{"compound": "Zr4Zn15Al intermetallic", "space_group": "P4/mmm", "method": "ML-r2SCAN", "enthalpy of formation [eV/atom]": -0.28}